ML-r2SCAN gives palmierite-type Ba₃V₂O₈ (remark: without LO-TO splitting) a highest-frequency Γ mode without LO–TO splitting of 882 1/cm. ML-r2SCAN+rVV10 gives amorphous 42.6SiO₂-16.1B₂O₃-28.4TiO₂-12.9Al₂O₃ (mol%) (remark: a learned potential made the glass) a mass density of 2.55 g cm⁻³. ML-r2SCAN+rVV10 predicts that C2/m Y2Si2O7(010) on Fm-3m KBr(110), fit 3 (remark: this method failed a lab check) has an interface separation energy of 0.78 J/m^2. ML-r2SCAN predicts that the MoSi₂–InAs(110) interface has an interface energy per unit area of 1.88 J/m^2. an ML model of the study of adsorption in HSE06+D4 (starting from r2SCAN+rVV10's structures) gives a (001) slab of La₃Ho₅MgTe₂Pt₂ (P4̄, tetragonal) an adsorption energy ΔE_S calculated with HSE06+D4 of -3.84 eV. ML-r2SCAN+rVV10 with HSE06 band edges gives a Fm3̄m Ag(111) contact on Pm3̄m Ca₃SnO(110) (remark: this method failed a lab check) an electron barrier height of 0.67 eV. ML-HSE06 predicts that Sr₂ZnGaTe₅ (Cmc2₁, orthorhombic) has an estimated energy band gap of 0.00 eV. an ML model of a learned potential predicts that amorphous Si₀.₇₁Ta₀.₂₉O₁.₈₁N₀.₂₂₄ has a mass density of 3.75 g cm⁻³. ML-r2SCAN gives the (001) surface of HfScN (P4/nmm) a r²SCAN adsorption energy of OH of -2.53 eV. ML-r2SCAN+U gives ScV3O9 (C2/c) (at 300 K) an isotopically pure κph of 1.66 W/mK. ML-r2SCAN+rVV10 predicts that MoB₆O₁₂ (R3̄, rhombohedral) has an estimated energy band gap of 3.01 eV. ML-r2SCAN+rVV10 predicts that CuAg4Bi4Se9 (P1) has an E_f of -0.25 eV atom⁻¹.